Learned estimates of DFT results for materials that may not exist (not simulated directly).

## Tl2FeIrO6 in R-3
ML-r²SCAN+U results
vibrational free energy at 298 K: 15 meV per atom

## FeTiF6 in P-1
ML-r²SCAN+U results
vibrational free energy at 298 K: 16 meV per atom

## copper(II) hexafluorotitanate in P-1
ML-r2SCAN results
vibrational free energy at 298 K: 19 meV per atom

## LiTiVPbO6 in Cc
ML-r2SCAN results
vibrational free energy at 298 K: 35 meV per atom

## AsO(PO4) in Pna21
ML-r2SCAN results
vibrational free energy at 298 K: 80 meV per atom

## AgIrS2 in R-3m
ML-r2SCAN results
vibrational free energy at 298 K: -7 meV per atom

## MnPtBr6 in P21/c
ML-r2SCAN results
vibrational free energy at 298 K: -49 meV per atom

## CaPt3(SO4)6 in R3
ML-r2SCAN results
vibrational free energy at 298 K: 68 meV per atom

## Ce5N4 in Pnma
ML-r2SCAN results
vibrational free energy at 298 K: -7 meV per atom

## YPtSi3 in I4mm
ML-r2SCAN results
vibrational free energy at 298 K: -5 meV per atom

## VBr3 in P-1
ML-r²SCAN+U+rVV10 results
vibrational free energy at 298 K: -39 meV per atom

## Cs2Y2SeS3 in P3m1
ML-r²SCAN+rVV10 results
vibrational free energy at 298 K: -35 meV per atom

## SrPd12B6 in R-3m
ML-r2SCAN results
vibrational free energy at 298 K: -1 meV per atom

## Sm4O4S3 in Amm2
ML-r2SCAN results
vibrational free energy at 298 K: 11 meV per atom

## Sr2InHfO6 in P21/c
ML-r2SCAN results
vibrational free energy at 298 K: 10 meV per atom

## N in R-3m
ML-r²SCAN+rVV10 results
vibrational free energy at 298 K: 15 meV per atom